Output of a DFT surrogate:

When Li3PO4 (010) with a CoAl (110) overlayer is calculated with ML-r²SCAN+rVV10 (remark: this method failed a lab check), the work of separation is 0.54 J/m².
We ran ML-r²SCAN+rVV10 on TiO2-ended BaTiO3 (001) with a CuPd (110) overlayer (remark: this method failed a lab check) and found that its work of separation is 1.48 J/m².
We ran ML-r²SCAN+rVV10 on SnO2 (110) with a Zn (0001) overlayer (remark: this method failed a lab check) and found that its work of separation is 1.12 J/m².
When Nb2O5 (100) with a Tl (0001) overlayer is calculated with ML-r²SCAN+rVV10 (remark: this method failed a lab check), the work of separation is 0.53 J/m².
We ran ML-r²SCAN+rVV10 on Ir(001) on KMgF3(110) (cubic perovskite structure) (remark: this method failed a lab check) and found that its work of separation is 0.69 J/m².
We ran ML-r²SCAN+rVV10 on Al-ended Ta2AlC (0001) with an Au (111) overlayer (remark: this method failed a lab check) and found that its work of separation is 3.28 J/m².
When TaB (101) with a Cr (110) overlayer is calculated with ML-r²SCAN+rVV10 (remark: this method failed a lab check), the work of separation is 4.33 J/m².
We ran ML-r²SCAN+rVV10 on Fe(110) on BaO-ended BaSnO3(001) (cubic perovskite structure) (remark: this method failed a lab check) and found that its work of separation is 0.97 J/m².
When Nb2O5 (110) with a Ca (111) overlayer is calculated with ML-r²SCAN+rVV10 (remark: this method failed a lab check), the work of separation is 2.64 J/m².
We ran ML-r²SCAN+rVV10 on Pt(001) on Y2SiO5(001) (X2 oxyorthosilicate structure) (remark: this method failed a lab check) and found that its work of separation is 1.24 J/m².
We ran ML-r²SCAN+rVV10 on B-ended Ta2B (001) with a Ni (111) overlayer (remark: this method failed a lab check) and found that its work of separation is 4.91 J/m².
When Ti-ended PbTiO3 (100) with a Cu3Au (111) overlayer is calculated with ML-r²SCAN+rVV10 (remark: this method failed a lab check), the work of separation is 1.05 J/m².